ML-r2SCAN meta-GGA gives RbCO2N5 [Cc] a static dielectric constant of 4.42.
ML-r²SCAN and HSE06 gives Pr₂O₃ (praseodymium(III) oxide) [C2/m] a static dielectric constant of 24.4.
ML-r²SCAN and r²SCAN+rVV10 predicts that RbSnN [P6₃mc] has a static dielectric constant of 11.1.
ML-r2SCAN meta-GGA gives BeIn₂O₄ [P2₁/c] a static dielectric constant of 13.8.
ML-r²SCAN+rVV10 and PBEsol+U predicts that Rb₂PuI₅ [Pnma] has a static dielectric constant of 7.8.
ML-r²SCAN+U and HSE06 predicts that AlCr(BF₄)F₂ [P1] has a static dielectric constant of 4.01.
ML-r²SCAN+U, with HSE06's ε∞ gives FeAuO₃ [Pm] a static dielectric constant of 13.0.
ML-r2SCAN meta-GGA predicts that La₃ZnAlSe₇ [P6₃] has a static dielectric constant of 17.3.
ML-r²SCAN and r²SCAN+rVV10 gives Ge₁₁Te₄Se₈ [I-42d] a static dielectric constant of 49.2.
ML-r2SCAN meta-GGA predicts that K₂V₂BiP₃S₁₄ [Cm] has a static dielectric constant of 14.3.
ML-r²SCANh predicts that KErMo₂O₈ [I-4] has a static dielectric constant of 11.3.
ML-r2SCAN meta-GGA gives KInSi₂O₆ [C2/c] a static dielectric constant of 7.4.
ML-PBE0 gives Ca₂WS₅ [C2/c] a static dielectric constant of 24.0.
ML-r²SCAN+rVV10 gives SrMn₂P₂ [P-3m1] a static dielectric constant of 14.2.
ML-r²SCAN+U and HSE06 gives Sr14Fe3Cu4NiO22 [P4/mmm] a static dielectric constant of 14.9.
ML-r²SCAN and r²SCAN+rVV10 gives Rb₄BeAs₂ [Pmn2₁] a static dielectric constant of 9.1.